Surrogate-model predictions

With ML-predicted r²SCAN+rVV10, we obtain for Cmmm Nb5B6(010) on P63/mmc Zn(0001) an interfacial work of separation of 3.33 J m⁻².
Calculations on CuBSe$_{2}$(103)/RbAlF$_{4}$(100) with ML-predicted r²SCAN+rVV10 yield an interfacial work of separation of 0.42 J m⁻².
Calculations on Ag(111) in contact with B-ended YB$_{2}$(0001) with ML-predicted r²SCAN+rVV10 (remark: this method has passed no lab check, and failed one on pairs that react) yield an interfacial work of separation of 3.05 J m⁻².
With ML-predicted r²SCAN+rVV10, we obtain for ScGe$_{2}$(010)/RbN$_{3}$(001) (remark: this method failed a lab check: work of separation) an interfacial work of separation of 0.91 J m⁻².
With ML-predicted r²SCAN+rVV10, we obtain for Ag(110)/CaS(100) (remark: this method failed a lab check: work of separation) an interfacial work of separation of 0.95 J m⁻².
Calculations on LaMg(111)/YZn(111) with ML-predicted r²SCAN+rVV10 yield an interfacial work of separation of 2.2 J m⁻².
Calculations on MgO(100)/SrCuAs(10-10) with ML-predicted r²SCAN+rVV10 yield an interfacial work of separation of 0.65 J m⁻².
Calculations on F-43m InP(111)B on Fm-3m BaF2(111) with ML-predicted r²SCAN+rVV10 yield an interfacial work of separation of 0.4 J m⁻².
With ML-predicted r²SCAN+rVV10, we obtain for TiPtGe(100)/PbSe(100) an interfacial work of separation of 1.67 J m⁻².
Calculations on HoHg(100)/Sb$_{2}$AsS$_{2}$(20-1) with ML-predicted r²SCAN+rVV10 (remark: this method failed a lab check: work of separation) yield an interfacial work of separation of 2.65 J m⁻².
With ML-predicted r²SCAN+rVV10, we obtain for HfSi(210)/fcc Co(110) an interfacial work of separation of 4 J m⁻².
With ML-predicted r²SCAN+rVV10, we obtain for ZrS$_{2}$(0001)/CaCN$_{2}$(11-20) an interfacial work of separation of 0.38 J m⁻².